Estimated by a model fitted to DFT

ordered Hf0.5Zr0.5O2 [Pc], Cu-S pair (Cu_{Zr}–S_{O}), modeled as an ordered alloy
functional: ML-predicted HSE
complex binding energy (positive means attraction) for (Cu_{Zr}-S_{O})[+1] formed from Cu_{Zr}[−1] + S_{O}[+2]: 3.18 eV

wurtzite GaN [P63mc], C on N's site next to Ca on Ga's site
functional: surrogate HSE
remark: shallow levels aren't counted
transition level ε(+2/+4) measured from the VBM: 0.62 eV

4H-SiC [P63mc], I on C's site next to Te on Si's site
functional: ML-estimated HSE
remark: shallow levels aren't counted
transition level ε(+2/+3) measured down from the CBM: 1.56 eV

sapphire (aluminum(III) oxide), W-Zr pair (W_{Al}–Zr_{Al})
functional: ML-predicted HSE
complex binding energy (positive means attraction) for (W_{Al}-Zr_{Al})[+3] formed from W_{Al}[+2] + Zr_{Al}[+1]: -0.68 eV